Estimated by a model fitted to DFT

## film of TaN(100) [Fm-3m] on SrTiN2(001) [P4/nmm]
ML-predicted r²SCAN+rVV10 results
remark: this method failed a lab check: work of separation
work of separation per unit area: 0.89 J m-2

## Fm-3m Au(100) on I-4 Zr3Te(100)
ML-predicted r²SCAN+rVV10 results
work of separation per unit area: 3.15 J m-2

## Fm-3m Au(111) on I4/mmm Gd2BiO2(001)
ML-predicted r²SCAN+rVV10 results
work of separation per unit area: 2.61 J m-2

## P-62m Pd2Si(10-10) on Ibam Ba2ZnAs2(010)
ML-predicted r²SCAN+rVV10 results
remark: this method failed a lab check: work of separation
work of separation per unit area: 1.46 J m-2

## P63/mmc NbSe2(0001) on P6/mmm AlB2(0001)
ML-predicted r²SCAN+rVV10 results
work of separation per unit area: 1.01 J m-2

## R-3m Sb(0001) on I222 Ag2BaSnSe4(010)
ML-predicted r²SCAN+rVV10 results
remark: this method failed a lab check: work of separation
work of separation per unit area: 0.33 J m-2

## P63/mcm Hf5Ge3(10-11) on Ibam Ti6Ge5(011)
ML-predicted r²SCAN+rVV10 results
work of separation per unit area: 3.24 J m-2

## film of MnF2(100) [P4_2/mnm] on CdTe(100) [F-43m]
ML-predicted r²SCAN+rVV10 results
work of separation per unit area: 0.33 J m-2

## film of MnIr(110) [P4/mmm] on BaMoO4(112) [I4_1/a]
ML-predicted r²SCAN+rVV10 results
remark: this method failed a lab check: work of separation
work of separation per unit area: 1.14 J m-2

## film of Zr9S2(001) [I4_1/amd] on Pd2Ge(10-10) [P-62m]
ML-predicted r²SCAN+rVV10 results
work of separation per unit area: 4.04 J m-2

## Pnma Pd3B(001) on P-3m1 MgCl2(0001)
ML-predicted r²SCAN+rVV10 results
remark: this method failed a lab check: work of separation
work of separation per unit area: 0.3 J m-2

## film of TaO2(100) [P4_2/mnm] on V2AlC(0001) [P6_3/mmc]
ML-predicted r²SCAN+rVV10 results
work of separation per unit area: 3.65 J m-2

## film of WB2(10-12) [P6_3/mmc] on PtGe(001) [Pnma]
ML-predicted r²SCAN+rVV10 results
work of separation per unit area: 2.58 J m-2

## Sr(111)/rock salt-structured NbC(110) stack
ML-predicted r²SCAN+rVV10 results
remark: this method has passed no lab check, and failed one on pairs that react
interface separation energy: 2.45 J m-2

## Pm-3n V3Sb(111) on P-3m1 NiTe2(0001)
ML-predicted r²SCAN+rVV10 results
work of separation per unit area: 2.72 J m-2

## film of V3Si(110) [Pm-3n] on RbAu(110) [Pm-3m]
ML-predicted r²SCAN+rVV10 results
remark: this method failed a lab check: work of separation
work of separation per unit area: 1.64 J m-2